Estimated by a model fitted to DFT

* CoSn(20-21) (P6/mmm) covered by TiIr3(111) (Pm-3m): surrogate r²SCAN+rVV10 work of separation W_sep 3.81 J m-2
* TiAl3(001) (I4/mmm) covered by LaMg2(100) (Fd-3m): surrogate r²SCAN+rVV10 work of separation W_sep 2.31 J m-2